Estimates from a network trained on simulations for known or invented materials

According to ML-r²SCAN+U, Sr2SiO4 in No. 74 (remark: without LO-TO splitting) has a highest Γ-point phonon frequency of 970 cm^-1.
According to ML-r²SCAN+rVV10, GaMg2NaTe4 in No. 12 (remark: without LO-TO splitting) has a highest Γ-point phonon frequency of 286 cm^-1.
According to ML-r2SCAN, Mg2Pt3BiS6 in P-3m1 (remark: without LO-TO splitting) has a highest Γ-point phonon frequency of 367 cm^-1.
According to ML-r2SCAN, AlInS3 in No. 9 (remark: without LO-TO splitting) has a highest Γ-point phonon frequency of 484 cm^-1.
At the ML-r²SCAN+rVV10 level, SmCsSiS4 in No. 19 (remark: without LO-TO splitting) shows a highest Γ-point phonon frequency of 569 cm^-1.
At the ML-r2SCAN level, Tl2PbCuP6O12 in No. 69 (remark: without LO-TO splitting) shows a highest Γ-point phonon frequency of 1183 cm^-1.
At the ML-r²SCAN+rVV10 level, CsSbS2 in No. 15 (remark: without LO-TO splitting) shows a highest Γ-point phonon frequency of 346 cm^-1.
At the ML-r²SCAN+U level, Ti3Fe9BO21 in P2/c (remark: without LO-TO splitting) shows a highest Γ-point phonon frequency of 971 cm^-1.